# Learned estimates of DFT results for possibly hypothetical materials (not simulated directly)

When Cs9K5Tl6Se20(010) (Immm) is calculated with ML-r2SCAN+rVV10, the ionization energy is 3.97 eV.